Machine-learned estimates follow: all values approximate what the named method would give, and none is a calculation or measurement. Some random noise has been added.

The ML-predicted HSE06 binding energy Eb (energy cost of separating the pair) for neutral defects for an Au–Sc defect pair (Au_Si–Sc_Si) in zinc-blende Si0.5Ge0.5 (ordered alloy phase) is 0.88 eV.
This section concerns interstitial niobium held at a cluster of four P substituted next to a vacancy in diamond cubic elemental silicon (remark: all defects neutral), whose stepwise interstitial binding energy in ML-predicted HSE06 is 1.76 eV.
With ML-predicted HSE06, the stepwise interstitial binding energy for the complex formed when the Zr_i defect joins a dopant-vacancy complex of composition Se2V in diamond cubic Si (Fd-3m, cubic) (remark: all defects neutral) is about 2.8 eV.
What does ML-predicted HSE06 give for the association energy (isolated defects minus complex) for neutral defects of the Ag_Ge-Zr_i associate in zinc-blende SiGe (an ordered alloy)? about 2.1 eV.
The ML-predicted HSE06 value of the binding energy (positive if they attract) (between neutral defects) for Nb on Si's site next to Zr on Ge's site in zinc-blende SiGe (F-43m, an ordered alloy) is 2.73 eV.
With the ML-predicted HSE06 functional, the interstitial trapping energy (energy before capture minus energy after, neutral charge states throughout) for the Zn3V cluster in diamond cubic Si (Fd-3m) with an interstitial copper atom attached works out to about 2.3 eV.
For the E_bind (neutral defects, energy cost of separating the pair) for interstitial nitrogen complexed with interstitial tantalum in diamond cubic Si, the ML-predicted HSE06 value is 2.1 eV.
Based on ML-predicted HSE06, the trapping energy (energy released when the neutral cluster binds one more neutral interstitial) for a vacancy whose nearest neighbours include two Sn in Si with a single vanadium interstitial attached is estimated at 1.9 eV.
For the binding energy (positive if they attract) (between neutral defects) of the Ag_i–F_Si pair in diamond cubic Si, ML-predicted HSE06 yields 2.80 eV.
ML-predicted HSE06 puts the binding energy (positive if they attract) (between neutral defects) for a substitutional Li atom adjacent to the Mn interstitial in Ge at 3.0 eV.
The ML-predicted HSE06 result for the binding energy (positive if they attract) (between neutral defects) of Al on Si's site next to interstitial W in zinc-blende SiGe (F-43m, an ordered alloy) is 1.62 eV.
In the case of the beryllium–vacancy pair in diamond-cubic germanium, the association energy (positive = bound) for neutral defects from ML-predicted HSE06 is 0.7 eV.
In the ML-predicted HSE06 description of the Mo–Zn complex (Mo_Si–Zn_Si) in elemental silicon, the E_bind (isolated defects minus complex) for neutral pair from neutral constituents is about 0.4 eV.
If ML-predicted HSE06 is used for the Zn-Zn pair (Zn_i–Zn_Ge) in α-germanium, the resulting pairing energy (neutral defects, positive if bound) is 1.9 eV.
Turning to the Cu_Ge–Ni_Ge pair in zinc-blende Si₀.₅Ge₀.₅ (modeled as an ordered alloy), the ML-predicted HSE06 E_bind (neutral pair from neutral constituents, positive means attraction) amounts to -0.1 eV.
For the Li–N complex (Li_{Ge}–N_{i}) in Ge (germanium), ML-predicted HSE06 gives the binding energy (positive if they attract) (between neutral defects) as 1.8 eV.
The pairing energy for neutral defects (energy cost of separating the pair) obtained with ML-predicted HSE06 for the (Ca<sub>Si</sub> + Y<sub>Ge</sub>) complex in zinc-blende Si<sub>0.5</sub>Ge<sub>0.5</sub> (long-range-ordered alloy) is 2.4 eV.
In the case of Si containing the molybdenum interstitial attached to the Sb4V complex, the neutral-interstitial binding energy from ML-predicted HSE06 is 1.3 eV.
